Machine-learning estimates, not calculations

We ran ML-estimated HSE06 on S on O's site next to interstitial Li in Si2N2O (space group Cmc21) and found that its E_bind (S_O^{0} + Li_i^{1-} -> (S_O-Li_i)^{1-}, positive if bound) is 0.85 eV.
We ran estimated HSE06 on the B–Pd complex (B_Si–Pd_Si) in c-Si and found that its E_bind (B_Si^{1-} + Pd_Si^{2+} -> (B_Si-Pd_Si)^{1+}, positive if bound) is 0.71 eV.
We ran ML-HSE06 on Ag on C's site next to Si on C's site in 4H-SiC (space group P63mc) and found that its E_bind (Ag_C^{1+} + Si_C^{0} -> (Ag_C-Si_C)^{1+}, positive if bound) is 0.91 eV.
We ran ML-predicted HSE06 on the H–Ni complex (H_i–Ni_i) in rutile TiO2 (space group P42/mnm) and found that its E_bind (H_i^{1+} + Ni_i^{1+} -> (H_i-Ni_i)^{2+}, positive if bound) is 0.04 eV.
When the B–Pt complex (B_Ge–Pt_Ge) in zinc-blende Si0.5Ge0.5 (space group F-43m) (ordered mixed crystal) is calculated with estimated HSE06, the E_bind (B_Ge^{1-} + Pt_Ge^{0} -> (B_Ge-Pt_Ge)^{1-}, positive if bound) is 0.09 eV.
When the Si–Sr complex (Si_Mo–Sr_Mo) in molybdenite (MoS2) (space group P63/mmc) is calculated with surrogate HSE06, the E_bind (Si_Mo^{0} + Sr_Mo^{0} -> (Si_Mo-Sr_Mo)^{0}, positive if bound) is 1.32 eV.
We ran ML-predicted HSE06 on the Nb–Nb complex (Nb_Hf–Nb_Hf) in ferroelectric orthorhombic HfO2 and found that its E_bind (Nb_Hf^{0} + Nb_Hf^{1+} -> (Nb_Hf-Nb_Hf)^{1+}, positive if bound) is 0.18 eV.
We ran ML-estimated HSE06 on the Hf–Sc complex (Hf_Cu–Sc_Cu) in cuprite Cu2O and found that its E_bind (Fermi energy at the valence band edge, positive if bound) is -1.27 eV.
When the Sn–Ti complex (Sn_Ga–Ti_Ga) in wurtzite GaN (space group P63mc) is calculated with ML-HSE06, the E_bind (Sn_Ga^{1+} + Ti_Ga^{0} -> (Sn_Ga-Ti_Ga)^{1+}, positive if bound) is 0.05 eV.
We ran ML-predicted HSE06 on the C–vacancy complex (C_O–v_O) in MgO (magnesium oxide) (space group Fm-3m) and found that its E_bind (Fermi energy at mid-gap, positive if bound) is 0.91 eV.
We ran estimated HSE06 on the C–F complex (C_Hf–F_O) in HfSiO4 (space group I41/amd) and found that its E_bind (C_Hf^{2-} + F_O^{1-} -> (C_Hf-F_O)^{3-}, positive if bound) is 2.16 eV.
We ran estimated HSE06 on the Fe–Be complex (Fe_B–Be_i) in h-BN and found that its E_bind (Fe_B^{0} + Be_i^{2+} -> (Fe_B-Be_i)^{2+}, positive if bound) is 0.93 eV.
When the Sr–O complex (Sr_Si–O_i) in alpha-quartz SiO2 (space group P3221) is calculated with ML-predicted HSE06, the E_bind (Sr_Si^{1+} + O_i^{1+} -> (Sr_Si-O_i)^{2+}, positive if bound) is 2.6 eV.
When the Sc–W complex (Sc_Al–W_Al) in α-Al2O3 is calculated with ML-predicted HSE06, the E_bind (Sc_Al^{0} + W_Al^{1-} -> (Sc_Al-W_Al)^{1-}, positive if bound) is 0.51 eV.
We ran ML-predicted HSE06 on the Mo–S complex (Mo_Ca–S_F) in alpha-CaF2 and found that its E_bind (Mo_Ca^{2+} + S_F^{3+} -> (Mo_Ca-S_F)^{5+}, positive if bound) is -1.4 eV.
When La on In's site next to Zr on In's site in InGaZnO4 (space group P2/m) (an ordered alloy) is calculated with ML-predicted HSE06, the E_bind (neutral defects, positive if bound) is 0.15 eV.